# Properties predicted by machine learning (not simulated directly)

compound; space group; system; method; work function [eV]
Pr₃SbHg₂; #15; (3 1 0) facet; ML-r²SCAN+rVV10; 3.45
Sr7Ca5Sn21Au10; P42/mcm; (102) surface; ML-r²SCAN; 3.70
CsYSc₂Te₄; #166; (0001) facet; ML-r²SCAN; 1.68
Ti₁₂Ga₃Sn; #47; (0 1 0) facet; ML-r²SCAN; 3.87
IrCu; #63; (1 1 1) facet; ML-r²SCAN+rVV10; 5.24
Sc₃Mn₂B₃Au₂₁; #214; (1 0 0) facet; ML-r²SCAN; 4.70
ScMg₂In₃; #65; (1 1 0) facet; ML-r²SCAN; 3.93
La₂CsO₄; #139; (1 0 3) facet; ML-r²SCAN; 4.18
InRh4S8; F-43m; (110) surface; ML-r²SCAN; 5.51
Ba₂CaIr₆O₁₅; #143; (112̄0) facet; ML-r²SCAN; 4.88
Y₅C; #12; (4 0 1̄) facet; ML-r²SCAN; 3.08
MnRh2Pt; P4/mmm; (100) surface; ML-GGA-PBEsol; 4.77